Surrogate-model predictions

compound; space group; system; theory; result
wurtzite GaN; P63mc; W on the Ga sublattice directly beside one Hf atom in place of a host Ga atom; estimated HSE06; binding energy (positive if they attract) (Fermi level at the conduction band's bottom) 0.41 eV
monoclinic HfO2; P21/c; B on the Hf site next to Li substituting for Hf; surrogate HSE06; defect-pair binding energy for B_Hf(0) + Li_Hf(+1) → B_Hf–Li_Hf(+1) 1.49 eV
β-Si3N4; P63/m; Al replacing a Si atom paired with a Re atom occupying a Si site; ML-HSE06; binding energy (Fermi level at the conduction band's bottom) -1.21 eV
quartz-type GeO2; -; N atom at an interstitial site beside substitutional Zr on the Ge sublattice; surrogate HSE06; binding energy of the +2 complex 0.57 eV
wurtzite ZnO; -; nearest-neighbor pair of a sulfur atom occupying an oxygen site and a Ge_Zn substitution; ML-HSE06; binding energy for Ge_Zn(+1) + S_O(0) → Ge_Zn–S_O(+1) 0.02 eV
4H-SiC; -; selenium at a carbon site paired with tin at a silicon site; ML-HSE06; charge-conserving binding energy for Se_C(0) + Sn_Si(0) → Se_C–Sn_Si(0) -0.02 eV